Estimated by a model fitted to DFT

Q: What does ML-predicted r2SCAN+rVV10 give for the Ru2Si(010)/rhombohedral LaAlO3(10-14) interface (remark: this method failed a lab check: work of separation)?
A: The work of separation is 1.68 J/m^2.

Q: What does ML-predicted r2SCAN+rVV10 give for the BaMoO3(100)/Ir2P(110) interface?
A: The work of separation is 2.09 J/m^2.

Task: estimate the ML-predicted r2SCAN+rVV10 result for the PdGa(110)/TlBr(110) interface (remark: this method failed a lab check: work of separation).
Answer: work of separation 0.86 J/m^2

Q: What does ML-predicted r2SCAN+rVV10 give for the TiIr3(100)/YAg(100) interface?
A: The work of separation is 4.6 J/m^2.